ML-r²SCAN+rVV10 with HSE06 band edges predicts that the CuMnAs(100) [P4/nmm]/GaSe(0001) [P6_3/mmc] interface (remark: this method failed a lab check) has an electron barrier of 0.34 eV.
ML-r²SCAN predicts that Rb2AlF5 (dirubidium pentafluoroaluminate) [P4/mmm] has a static dielectric constant of 5.52.
ML-r²SCAN with HSE06 band edges gives Ba-site Ho in BaGeO3 (barium metagermanate) [C2/c] (at the allowed chemical potentials that minimize its formation energy) (remark: further charges may be stable) a formation energy with Fermi level in mid gap of 0.17 eV.
ML-r²SCAN predicts that a neutral vacant Ni site in WNi3 [P6_3/mmc] (nickel chemical potential at its upper limit) has a formation energy of 1.93 eV.
ML-r²SCAN+rVV10 gives the NaF(100) [Fm-3m]/Bi2Te2S(0001) [R-3m] interface (remark: this method failed a lab check) a work of separation of 0.21 J/m².
ML-r²SCAN gives a-(Al2O3)0.587(ZrO2)0.264(La2O3)0.066(HfO2)0.083 (remark: a learned potential made the glass) a static dielectric constant of 12.9.
ML-r²SCAN gives crystalline Mo3NbC4 deposited on HfSiO4 (remark: a learned potential made the glass) a unrelaxed work of separation of 0.77 J/m².
ML-r²SCAN with HSE06 band edges predicts that the TaRu/SiGe(110) metal-semiconductor junction (remark: this method failed a lab check) has an electron barrier of 0.73 eV.
an ML model of a learned potential gives a-(SiO2)0.925(Ta2O5)0.048(Al2O3)0.027 a density of 2.63 g/cm³.
ML-r²SCAN gives Fe60Ta7Si25P8 amorphous alloy (at.%) (remark: a learned potential made the glass) a density of 7.58 g/cm³.
ML-r²SCAN predicts that the ScZn/CdS(000-1) metal-semiconductor junction has an interface energy of -1.67 J/m².
ML-r²SCAN predicts that Hf2Zr2Sb6H3 [P4/mmm] has a shear modulus of 41.3 GPa.
ML-HSE gives Mg4In2As3I5 [Pmmm] a predicted band gap of 1.32 eV.
ML-r²SCAN with HSE06 band edges predicts that O-site F in takedaite (tricalcium borate) (at the allowed chemical potentials that minimize its formation energy) (remark: further charges may be stable) has a formation energy with Fermi level in mid gap of 1.09 eV.
ML-r²SCAN predicts that Sr3Mg4Ta2As2O17 [P-3m1] has a hole mass of 3.7 m_e.
ML-r²SCANh predicts that LiScBeP2 [P3m1] has a formation energy of -1.06 eV per atom.
ML-GGA-PBEsol gives the (30-31) face of GdRh3 [P6_3/mmc] a work function of 4.07 eV.
ML-r²SCAN gives the (112) face of CdV4O11 [Cmcm] an ionization potential of 8.29 eV.
ML-r²SCAN+rVV10 predicts that a-Si0.55B0.45O1.041N0.49 (remark: a learned potential made the glass) has a density of 2.22 g/cm³.
ML-r²SCAN gives Ga5Fe6Co6Sb9N2 [P63/m] a shear modulus of 51 GPa.
ML-r²SCAN predicts that Pd5Al6 [Immm] (remark: without LO-TO splitting) has a highest zone-center phonon frequency of 359 cm⁻¹.
ML-r²SCAN predicts that the (211) face of Sr2Nb2O7 (strontium pyroniobate) [Fd-3m] has an ionization potential of 4.89 eV.
ML-r²SCAN+rVV10 gives K3BiBr6 [P21/c] a mean electron effective mass of 1.74 electron masses.
ML-r²SCAN with HSE06 band edges gives interstitial S in Be5S3Se2 [I-4m2] (in the growth that favours it most) (remark: further charges may be stable) a formation energy with Fermi level in mid gap of 3.62 eV.
ML-r²SCAN with HSE06 band edges gives HfSi2 on diamond(111) (remark: this method failed a lab check) an electron barrier of 3.98 eV.
an ML model of a learned potential gives a-Ge21Sb5S74 (at.%) a density of 2.53 g/cm³.
ML-r²SCAN predicts that LiTbB2O5 [Ima2] has an electronic permittivity of 3.10.
ML-r²SCAN predicts that MnPd9Sn2 [P4/mmm] has a bulk modulus of 164 GPa.
ML-r²SCAN gives a stack with Na oxide between amorphous SiO2 and amorphous HfO2 at a coverage of 3.6×10¹⁴ cations/cm² (remark: a learned potential made the glass; this method failed a lab check; the HfO2 is largely crystalline) a threshold shift of -1.634 V.
ML-r²SCAN+rVV10 with HSE06 band edges gives Fm-3m SrCl2(111) on P41212 TeO2(101) a valence offset (film less substrate) of -0.46 eV.
ML-r²SCAN+rVV10 predicts that the ZnGeN2(010) [Pna2_1]/Co2FeAl(110) [Fm-3m] interface (remark: this method failed a lab check) has a work of separation of 2.70 J/m².
ML-r²SCAN predicts that Ca2In2O5 [Cmc2_1] has a static dielectric constant of 13.6.